Q: What does ML-r2SCAN+rVV10 shifted to the HSE06 gap give for triclinic C22H16N2O (P1)?
A: The optical anisotropy Δn in the long-wavelength limit is 0.36.